Values estimated by a neural network for materials that may not exist

Crystal, Symmetry, Case, Theory, v_median of heat-carrying phonons [km/s]
Cu2CdGeS4 (copper cadmium germanium sulfide), "I-42m, tetragonal", evaluated at temperature T = 300 K, ML-DFT (r2SCAN), 2.35
CoSO4 (cobalt sulphate), "Cmcm, orthorhombic", evaluated at temperature T = 300 K, ML-r2SCAN+U, 3.13
barium magnesium molybdenum nitride BaMg2MoN4, "Pmn2_1, orthorhombic", evaluated at temperature T = 300 K, ML-DFT (r2SCAN), 2.83
strontium titanium oxide Sr2Ti7O16, "R-3, rhombohedral", evaluated at temperature T = 300 K, ML-DFT (r2SCAN), 3.65
CuN2PS4, "P1, triclinic", evaluated at temperature T = 300 K, ML-DFT (r2SCAN), 2.44
Sr(HS2)(SH), P21, at 300 K, ML-r2SCAN+rVV10, 2.07
GeSO4, "Pnma, orthorhombic", evaluated at temperature T = 300 K, ML-r2SCAN+U, 2.11
CsAsO3, "P2_1/c, monoclinic", evaluated at temperature T = 300 K, ML-DFT (r2SCAN), 1.41
InBi3Pb7I14O48, P21, at 300 K, ML-DFT (r2SCAN), 1.52
MgAl2Se2S2, "R-3m, rhombohedral", evaluated at temperature T = 300 K, ML-r2SCAN+rVV10, 2.72
SrYO(BO3), Pnma, at 300 K, ML-DFT (r2SCAN), 2.91
K6U3TeMo2O21, "Cc, monoclinic", evaluated at temperature T = 300 K, ML-DFT (r2SCAN), 2.24
ZnSiSnPtO7, "C2, monoclinic", evaluated at temperature T = 300 K, ML-DFT (r2SCAN), 3.29
LuTaO4 (lutetium tantalate), "Pbcn, orthorhombic", evaluated at temperature T = 300 K, ML-DFT (r2SCAN), 2.47
GaNbO4 (gallium niobate), "Pnc2, orthorhombic", evaluated at temperature T = 300 K, ML-DFT (r2SCAN), 3.30
RbCdBr3 (rubidium cadmium bromide), "Pnma, orthorhombic", evaluated at temperature T = 300 K, ML-r2SCAN+rVV10, 1.37